Machine-learning estimates, not calculations

monoclinic HfO2, nearest-neighbor pair of a Li interstitial and an extra, interstitial Li atom / ML-estimated HSE06 / binding energy (positive if they attract) (Fermi level at mid-gap): -0.1 eV
4H-SiC, complex of a single Bi atom replacing C and N at a site normally held by C at nearest-neighbour separation / ML-estimated HSE06 / binding energy (positive if they attract) (between neutral defects): 1.45 eV